About these data: all values are estimated by a machine-learned model of the named method and are neither calculated nor measured. Some random noise has been added.

Turning to Co(0001) on Pt-ended PtCoO2(0001) (delafossite structure) with 8.3 atoms/nm² of B between them (remark: this method has passed no lab check, and failed one on pairs that react), the ML-estimated r2SCAN+rVV10 impurity-modified work of separation amounts to 5.7 J/m2.
Evaluating the work of separation for an overlayer of Ag(111) on α-cristobalite-type SiO2(001) with H at a dose of 4.9e14 cm^-2 at the buried interface (remark: this method failed a lab check: a work of adhesion's change between two substrates) with ML-estimated r2SCAN+rVV10 gives 0.26 J/m².
The segregation energy per atom (most stable interface position minus a position inside the semiconductor) obtained with ML-estimated r2SCAN for the TaV2/Si(110) heterointerface hosting substitutional Te on the Si site (remark: an idealized interface) is -2.0 eV.
Here the pair binding energy for the F_i defect immediately neighbouring interstitial Cu in La2O3 (remark: all defects neutral) is given by ML-estimated HSE06 as about 3.9 eV.
With the ML-estimated r2SCAN functional, the interface segregation energy (lowest-energy interface site minus semiconductor bulk site) for one Mn atom in an interstitial position at the SiGe(001) face beneath a layer of amorphous Al0.6Hf0.4O1.7 (remark: an idealized interface; a learned potential made the glass) works out to -0.2 eV.
The work of separation for a film of Sn(100) on rock salt-type VC(001) with 1/4 ML of F at the interface (remark: this method has passed no lab check, and failed one on pairs that react), according to ML-estimated r2SCAN+rVV10, is 0.85 J/m².
Q: What is the ML-estimated r2SCAN segregation energy (best interface site versus semiconductor bulk, negative values favour pile-up) for a substitutional In atom at the boundary between Si(110) and a film of Nb3Sn (remark: an idealized interface)? A: about -1.19 eV.
The ML-estimated HSE06 data give the interstitial detachment energy (cost of moving the added interstitial far from the cluster, all species neutral) for an extra Al atom between lattice sites held at a vacancy with four As on neighbouring lattice sites in germanium as 3.6 eV.
Next is the 1NN complex of the S interstitial with Co at an interstitial site in bulk 2H-WS2, where ML-estimated HSE06 puts the binding energy (neutral pair relative to its separate neutral parts, positive if bound) at 0.7 eV.
Based on ML-estimated r2SCAN+rVV10, the impurity-modified work of separation for Mo-ended rhombohedral MoB2-type MoB2(0001) coated with Be(0001), with F impurities at 3.2e14 cm⁻² at the boundary (remark: this method has passed no lab check, and failed one on pairs that react) is estimated at about 2.5 J/m².
For a complex of Sb at a site normally held by Ti and an empty O lattice site at nearest-neighbour separation in anatase TiO2, we find the ML-estimated HSE06 binding energy (drop in energy from two distant neutral defects to one neutral pair) to be 0.9 eV.
ML-estimated r2SCAN predicts the interfacial segregation energy for B substituting for Ge at the buried interface of Ni2Si (Co2Si type)-covered Ge(110) (remark: an idealized interface) to be -0.8 eV.
ML-estimated r2SCAN | a substitutional Sb atom located at the Ge(001)/Y5Si3 boundary (remark: an idealized interface) | energy of segregation (dopant at the optimal interface site minus dopant in the semiconductor) | -1.16 eV
Q: What is the ML-estimated r2SCAN bulk-to-interface segregation energy for one Ta atom in an interstitial position placed at the CuTe-on-Si(110) interface (remark: an idealized interface)? A: about -2.3 eV.
What does ML-estimated HSE06 give for the stepwise interstitial binding energy of Ge containing Zn at an interstitial site attached to a single AsV defect (remark: all defects neutral)? 4.9 eV.
